Estimated by a model fitted to DFT

formula; method; remark; result
Ir(111) bonded to VSi2(0001); estimated r2SCAN+rVV10; this method has passed no lab check, and failed one on pairs that react; work of interfacial separation per unit area 5 J/m2
Cu2GeTe3(121) [Imm2]/Pd(100) [Fm-3m]; estimated r2SCAN+rVV10; -; interface separation energy 2.76 J/m2
Ti4O5(100) [I4/m]/Ag(110) [Fm-3m]; estimated r2SCAN+rVV10; -; interface separation energy 1.51 J/m2
R-3 Ba2BiSbO6(10-11) on P-3m1 MgAl2C2(0001); estimated r2SCAN+rVV10; -; interface separation energy 0.83 J/m2
LaSn3(100) [Pm-3m]/BaSe(100) [Fm-3m]; estimated r2SCAN+rVV10; this method failed a lab check: work of separation; interface separation energy 1.06 J/m2
SrHg(100) [Pm-3m]/KBrO3(11-20) [R3m]; estimated r2SCAN+rVV10; this method failed a lab check: work of separation; interface separation energy 4.26 J/m2
YP(100) [Fm-3m]/ZrRh3(100) [Pm-3m]; estimated r2SCAN+rVV10; -; interface separation energy 3.99 J/m2
V(100) [Im-3m]/UO2F2(0001) [R-3m]; estimated r2SCAN+rVV10; this method failed a lab check: work of separation; interface separation energy 1.9 J/m2
MoSi2(001) [I4/mmm]/RbLuS2(10-11) [R-3m]; estimated r2SCAN+rVV10; this method failed a lab check: work of separation; interface separation energy 0.33 J/m2
Th(100) [Fm-3m]/LaRh2(100) [Fd-3m]; estimated r2SCAN+rVV10; -; interface separation energy 3.36 J/m2
Gd2BiO2(001) [I4/mmm]/PtGe(001) [Pnma]; estimated r2SCAN+rVV10; -; interface separation energy 2.53 J/m2
ErSb(100) [Fm-3m]/GeSb2Te4(0001) [R-3m]; estimated r2SCAN+rVV10; this method failed a lab check: work of separation; interface separation energy 0.43 J/m2
RbAu(110) [Pm-3m]/Te3SeO8(001) [P-1]; estimated r2SCAN+rVV10; -; interface separation energy 0.44 J/m2
Im-3m Ta(110) on Pmmn Cu3Sn(100); estimated r2SCAN+rVV10; -; interface separation energy 3.64 J/m2
SrCuAs(0001) [P6_3/mmc]/Ba2PbO4(112) [I4/mmm]; estimated r2SCAN+rVV10; -; interface separation energy 1.85 J/m2
TiRu(100) [Pm-3m]/FeAs2(010) [Pnnm]; estimated r2SCAN+rVV10; this method failed a lab check: work of separation; interface separation energy 3.29 J/m2
TiGa3(101) [I4/mmm]/Tm(0001) [P6_3/mmc]; estimated r2SCAN+rVV10; -; interface separation energy 3.1 J/m2
ZnSnF6(01-12) [R-3]/Rh2O3(100) [Pbcn]; estimated r2SCAN+rVV10; -; interface separation energy 0.92 J/m2
P42/nmc ZrO2(101) on Pna21 ZnGeN2(100); estimated r2SCAN+rVV10; -; interface separation energy 1.86 J/m2
Au(001) bonded to HfSiO4(101); estimated r2SCAN+rVV10; this method failed a lab check: a work of adhesion's change between two substrates; work of interfacial separation per unit area 0.95 J/m2
PtAl(111) [P2_13]/Fe(110) [Im-3m]; estimated r2SCAN+rVV10; -; interface separation energy 3.4 J/m2
Ta(100) [Im-3m]/HoRh(110) [Pm-3m]; estimated r2SCAN+rVV10; -; interface separation energy 3.65 J/m2
Cmc21 Mg2PN3(100) on R-3 ZnPtF6(01-12); estimated r2SCAN+rVV10; -; interface separation energy 1.32 J/m2
PtGe2(010) [Pnnm]/InP(110) [F-43m]; estimated r2SCAN+rVV10; this method failed a lab check: work of separation; interface separation energy 1.14 J/m2
I4/mmm TiAl3(001) on Pnnm PtGe2(010); estimated r2SCAN+rVV10; -; interface separation energy 2.94 J/m2
Cr5B3(112) [I4/mcm]/Pr(0001) [P6_3/mmc]; estimated r2SCAN+rVV10; -; interface separation energy 3.49 J/m2
P63/mmc Zr(10-10) on P-3m1 Rb2PtC2(10-10); estimated r2SCAN+rVV10; this method failed a lab check: work of separation; interface separation energy 0.91 J/m2
TaSe3(10-1) [P2_1/m]/HfO2(101) [P4_2/nmc]; estimated r2SCAN+rVV10; this method failed a lab check: work of separation; interface separation energy 0.31 J/m2
CuZn(110) bonded to N-ended tungsten carbide-structured TaN(10−12); estimated r2SCAN+rVV10; this method has passed no lab check, and failed one on pairs that react; work of interfacial separation per unit area 1.76 J/m2
AlAs(110) [F-43m]/Sr2Nb2O7(010) [Cmc2_1]; estimated r2SCAN+rVV10; -; interface separation energy 1.23 J/m2
Fd-3m ZrMo2(100) on Fm-3m CaF2(110); estimated r2SCAN+rVV10; this method failed a lab check: work of separation; interface separation energy 1.08 J/m2
TiH2(101) [I4/mmm]/HoAs(100) [Fm-3m]; estimated r2SCAN+rVV10; -; interface separation energy 1.21 J/m2